Estimated by a model fitted to DFT

Cu on Hf's site next to interstitial Cu in monoclinic HfO2 (P21/c) was studied in ML-predicted DFT-HSE06 (remark: shallow levels aren't counted), where its charge-state transition level (0/1+) referenced to the VBM equals 1.22 eV.